Surrogate-model predictions

Q: What does ML-HSE06 hybrid DFT give for Ag_Zn-Cr_i in zincite (ZnO) (remark: shallow levels aren't counted)?
A: The charge-state transition level (3+/2+) referenced to the VBM is 0.03 eV.

Q: What does surrogate HSE06 hybrid DFT give for Bi_Si-Sc_Si in 4H-SiC?
A: The binding energy Eb for Bi_Si⁻ + Sc_Si⁻ ⇌ (Bi_Si–Sc_Si)²⁻ (energy released on pairing) is -0.28 eV.

Task: estimate the ML-predicted HSE06 hybrid DFT result for C_O-P_Si in sinoite (Si2N2O).
Answer: binding energy Eb for C_O⁰ + P_Si⁺ ⇌ (C_O–P_Si)⁺ (energy released on pairing) 0.68 eV

Q: What does ML-estimated r2SCAN meta-GGA give for the rhenium–vacancy pair moving on the boron sublattice in zinc-blende BAs (F-43m, cubic) (+2 charge state)?
A: The migration barrier is 3.68 eV.

Q: What does ML-estimated HSE06 hybrid DFT give for Vac_Ge-Ni_i in diamond-cubic Ge (remark: shallow levels aren't counted)?
A: The charge-state transition level (0/−) under the CBM is 0.61 eV.

Q: What does ML-HSE06 hybrid DFT give for Ga_Zr-Be_i in m-ZrO2?
A: The binding energy Eb for Ga_Zr⁻ + Be_i⁻ ⇌ (Ga_Zr–Be_i)²⁻ (energy released on pairing) is 0.71 eV.

Q: What does ML-estimated r2SCAN meta-GGA give for Sb_i migration in bixbyite Sc2O3 (Ia-3, cubic) (+1 charge state)?
A: The migration barrier is 1.39 eV.

Q: What does estimated HSE06 hybrid DFT give for Re_B-Si_B in c-BN (remark: shallow levels aren't counted)?
A: The charge-state transition level (2+/+) referenced to the VBM is 3.02 eV.

Task: estimate the ML-estimated HSE06 hybrid DFT result for Ag_Zr-N_O in monoclinic HfZrO4 (Pc, monoclinic) (an ordered alloy).
Answer: binding energy Eb for neutral pair from neutral constituents (energy released on pairing) 3.84 eV

Task: estimate the ML-HSE06 hybrid DFT result for Al_Ga-S_P in zinc-blende GaP (F-43m, cubic).
Answer: binding energy Eb for EF at midgap (energy released on pairing) 0.07 eV

Q: What does ML-predicted HSE06 hybrid DFT give for Mo_Ga-Vac_As in ZB GaAs?
A: The binding energy Eb for Mo_Ga⁺ + Vac_As⁺ ⇌ (Mo_Ga–Vac_As)²⁺ (energy released on pairing) is 0.54 eV.

Q: What does ML-predicted HSE06 hybrid DFT give for the phosphorus–vacancy pair moving on the oxygen sublattice in α-quartz SiO2 (P3221, trigonal) (-1 charge state)?
A: The migration barrier is 5.03 eV.

Task: estimate the ML-HSE06 hybrid DFT result for Li_Mg-P_Mg in rock-salt MgO.
Answer: binding energy Eb for Li_Mg⁻ + P_Mg³⁺ ⇌ (Li_Mg–P_Mg)²⁺ (energy released on pairing) 1.54 eV

Q: What does ML-HSE06 hybrid DFT give for Ag_In-N_i in zinc-blende InP?
A: The binding energy Eb for Ag_In²⁻ + N_i⁰ ⇌ (Ag_In–N_i)²⁻ (energy released on pairing) is 0.33 eV.

Q: What does ML-r2SCAN meta-GGA give for the aluminum–vacancy pair moving on the carbon sublattice in diamond-cubic C (Fd-3m, cubic) (+1 charge state)?
A: The migration barrier is 7.21 eV.

Task: estimate the estimated HSE06 hybrid DFT result for Ni_Si-Na_i in zinc-blende SiGe (an ordered alloy).
Answer: binding energy Eb for Ni_Si⁻ + Na_i⁺ ⇌ (Ni_Si–Na_i)⁰ (energy released on pairing) 0.52 eV

Task: estimate the ML-estimated HSE06 hybrid DFT result for P_As-S_As in CuAu-type InGaAs2 (an ordered alloy).
Answer: binding energy Eb for P_As⁰ + S_As⁺ ⇌ (P_As–S_As)⁺ (energy released on pairing) 0 eV

Task: estimate the ML-predicted HSE06 hybrid DFT result for Be_In-Zr_In in bixbyite In2O3.
Answer: binding energy Eb for Be_In⁰ + Zr_In⁺ ⇌ (Be_In–Zr_In)⁺ (energy released on pairing) 0.2 eV

Task: estimate the estimated HSE06 hybrid DFT result for C_La-Mg_La in A-type La2O3.
Answer: binding energy Eb for C_La³⁻ + Mg_La⁻ ⇌ (C_La–Mg_La)⁴⁻ (energy released on pairing) 0.17 eV

Task: estimate the ML-estimated HSE06 hybrid DFT result for Mg on Sn's site next to interstitial F in rutile SnO2 (P42/mnm) (remark: shallow levels aren't counted).
Answer: charge-state transition level (0/−) referenced to the VBM 1.01 eV

Q: What does ML-HSE06 hybrid DFT give for Ag_Si-B_Si in c-Si?
A: The binding energy Eb for Ag_Si⁰ + B_Si⁻ ⇌ (Ag_Si–B_Si)⁻ (energy released on pairing) is 0.27 eV.

Task: estimate the ML-estimated HSE06 hybrid DFT result for As_O-Mg_Hf in monoclinic HfO2 (P21/c, monoclinic).
Answer: binding energy Eb for neutral pair from neutral constituents (energy released on pairing) 4.05 eV

Task: estimate the surrogate HSE06 hybrid DFT result for As on Ge's site next to interstitial Cr in rutile GeO2 (P42/mnm) (remark: shallow levels aren't counted).
Answer: charge-state transition level (+/0) referenced to the VBM 3.47 eV

Task: estimate the ML-estimated HSE06 hybrid DFT result for Y_Si-N_i in β-Si3N4.
Answer: binding energy Eb for Y_Si⁻ + N_i⁰ ⇌ (Y_Si–N_i)⁻ (energy released on pairing) 0.6 eV

Q: What does estimated HSE06 hybrid DFT give for Ga on Al's site next to interstitial Li in rhombohedral LaAlO3 (R-3c) (remark: shallow levels aren't counted)?
A: The charge-state transition level (2+/+) referenced to the VBM is 0.07 eV.

Q: What does ML-estimated HSE06 hybrid DFT give for Ba on Ti's site next to interstitial F in anatase TiO2 (I41/amd) (remark: shallow levels aren't counted)?
A: The charge-state transition level (0/−) referenced to the VBM is 1.04 eV.

Q: What does ML-estimated HSE06 hybrid DFT give for Be on Al's site next to F on O's site in alpha-Al2O3 (R-3c) (remark: shallow levels aren't counted)?
A: The charge-state transition level (+/0) referenced to the VBM is 0.64 eV.

Task: estimate the ML-HSE06 hybrid DFT result for C_Hf-Ga_Hf in zircon-type HfSiO4 (remark: shallow levels aren't counted).
Answer: charge-state transition level (−/3−) referenced to the VBM 5.01 eV

Q: What does ML-predicted HSE06 hybrid DFT give for Na on Al's site next to interstitial H in wurtzite AlN (P63mc)?
A: The binding energy Eb for Na_Al²⁻ + H_i⁺ ⇌ (Na_Al–H_i)⁻ (energy released on pairing) is 2.42 eV.

Task: estimate the surrogate r2SCAN meta-GGA result for Pd_i migration in wurtzite BeO (P63mc, hexagonal) (neutral).
Answer: migration barrier 0.76 eV

Q: What does ML-HSE06 hybrid DFT give for Be_Ga-Mn_i in beta-Ga2O3 (remark: shallow levels aren't counted)?
A: The charge-state transition level (+/0) referenced to the VBM is 3.24 eV.

Q: What does estimated r2SCAN meta-GGA give for the arsenic–vacancy pair moving on the oxygen sublattice in rhombohedral LiTaO3 (R3c, rhombohedral) (+1 charge state)?
A: The migration barrier is 2.39 eV.